Estimates for ideal, clean interfaces

SmRh(111) [Pm-3m]/Cu(100) [Fm-3m] interface by ML-estimated r2SCAN+rVV10 -> work per unit area to separate the interface into two free surfaces 3.12 J/m²
NiSi(011) [Pnma]/TaNi3(001) [Pmmn] interface by ML-estimated r2SCAN+rVV10 -> work per unit area to separate the interface into two free surfaces 3.83 J/m²
Cr(100) [Im-3m]/Ba3In2O6(001) [I4/mmm] interface by ML-estimated r2SCAN+rVV10 (remark: this method failed a lab check: work of separation) -> work per unit area to separate the interface into two free surfaces 1.29 J/m²
Pd16S7(110) [I-43m]/ZnSnSb2(110) [I-42d] interface by ML-estimated r2SCAN+rVV10 (remark: this method failed a lab check: work of separation) -> work per unit area to separate the interface into two free surfaces 2.18 J/m²
CdF2(111) [Fm-3m]/CaO(100) [Fm-3m] interface by ML-estimated r2SCAN+rVV10 -> work per unit area to separate the interface into two free surfaces 0.98 J/m²
RuB2(100) [Pmmn]/Y2C(0001) [R-3m] interface by ML-estimated r2SCAN+rVV10 -> work per unit area to separate the interface into two free surfaces 3.3 J/m²
K(110)/B2O3(01−11) by ML-estimated r2SCAN+rVV10 (remark: this method failed a lab check: a work of adhesion's change between two substrates) -> reversible work per unit area to separate the interface into two free surfaces 0.53 J/m²
Na(110)/polar orthorhombic hafnia-type ZrO2(100) by ML-estimated r2SCAN+rVV10 (remark: this method failed a lab check: a work of adhesion's change between two substrates) -> reversible work per unit area to separate the interface into two free surfaces 0.92 J/m²
Pbcn V2C(111) on R-3m PdCoO2(0001) by ML-estimated r2SCAN+rVV10 -> work per unit area to separate the interface into two free surfaces 5.11 J/m²
SrPd2(111) [Fd-3m]/SrHg(111) [Pm-3m] interface by ML-estimated r2SCAN+rVV10 -> work per unit area to separate the interface into two free surfaces 1.97 J/m²
PrCd(111) [Pm-3m]/Pt6Si5(001) [P21/m] interface by ML-estimated r2SCAN+rVV10 -> work per unit area to separate the interface into two free surfaces 3.13 J/m²
YSi2(001) [I41/amd]/BiOBr(001) [P4/nmm] interface by ML-estimated r2SCAN+rVV10 (remark: this method failed a lab check: work of separation) -> work per unit area to separate the interface into two free surfaces 0.45 J/m²
NdSe(100) [Fm-3m]/PrAlO3(01-12) [R-3c] interface by ML-estimated r2SCAN+rVV10 (remark: this method failed a lab check: work of separation) -> work per unit area to separate the interface into two free surfaces 1.15 J/m²
PbTiO3(100) [Pm-3m]/Al5C3N(0001) [P63/mmc] interface by ML-estimated r2SCAN+rVV10 -> work per unit area to separate the interface into two free surfaces 1.87 J/m²
Nb4O5(100) [P42/nmc]/PtSe2(0001) [P-3m1] interface by ML-estimated r2SCAN+rVV10 -> work per unit area to separate the interface into two free surfaces 1.63 J/m²
Cr2AlC(0001) [P63/mmc]/BaAg2(011) [Imma] interface by ML-estimated r2SCAN+rVV10 -> work per unit area to separate the interface into two free surfaces 2.13 J/m²
ScTe(10-10) [P63/mmc]/RuB2(100) [Pmmn] interface by ML-estimated r2SCAN+rVV10 -> work per unit area to separate the interface into two free surfaces 1.15 J/m²
BaMoO3(100) [Pm-3m]/AgCuS(010) [Cmcm] interface by ML-estimated r2SCAN+rVV10 (remark: this method failed a lab check: work of separation) -> work per unit area to separate the interface into two free surfaces 0.99 J/m²
Ta2N(10-10) [P-31m]/TaON(100) [P21/c] interface by ML-estimated r2SCAN+rVV10 (remark: this method failed a lab check: work of separation) -> work per unit area to separate the interface into two free surfaces 3.06 J/m²
NiB(010) [Cmcm]/GeTe(100) [Fm-3m] interface by ML-estimated r2SCAN+rVV10 (remark: this method failed a lab check: work of separation) -> work per unit area to separate the interface into two free surfaces 1.49 J/m²
CoSn2(101) [I4/mcm]/Ti2O3(11-20) [R-3c] interface by ML-estimated r2SCAN+rVV10 -> work per unit area to separate the interface into two free surfaces 1.02 J/m²
P213 PdGa(100) on Cmcm ScSi(001) by ML-estimated r2SCAN+rVV10 -> work per unit area to separate the interface into two free surfaces 2.34 J/m²
Pt(001)/CaSnO3(001) by ML-estimated r2SCAN+rVV10 (remark: this method failed a lab check: a work of adhesion's change between two substrates) -> reversible work per unit area to separate the interface into two free surfaces 2.01 J/m²
Cu(001)/SrMoO4(001) by ML-estimated r2SCAN+rVV10 (remark: this method failed a lab check: a work of adhesion's change between two substrates) -> reversible work per unit area to separate the interface into two free surfaces 0.69 J/m²